Estimates, from a fitted model

For each compound: ML-estimated modulus of rigidity [GPa]; ML-estimated total thermal conductivity [W/(m K)]
Ca2F2NiO2, 57, 4.56
Hg2O14Ru3Ta3, 54, 2.31
Nd2O4Zn, 58, 2.83
Cr2Nd5Ni6, 20.9, 4.32
Co2Sb2TiZn, 56, 10.7
MnGaAg2, 27.7, 37.3
TcCu3, 59, 26.6
Pd0.25Rh0.75, 118, 123
C2Ge2Si3Zr3, 97, 22.1
Ti2AlB0.8N0.2, 101, 21.4
Mg0.06Cd0.94, 18.8, 59
CsF3Mg, 26.6, 2.28
Si3SnTe4, 15.5, 1.34
N0.25O0.75 (P63/mmc, #194), 7.1, 3.85
Pm-3m BaTlF3, 14.7, 1.07
TaTiV, 40.0, 15.5
Ga0.2O0.8, 40.7, 5.6
Ga2Si2Yb, 41.1, 19.6
Zr0.08Ti0.92B1.97, 255, 100
Ta0.1Ti2.9AlC2, 126, 28.5
O15P4Sr5, 42.7, 1.85
Al6B2Ge3Mg3O21, 66, 3.63
Tm0.97Mn1.03O3, 74, 3.21
Cd2Sn, 16.3, 37.8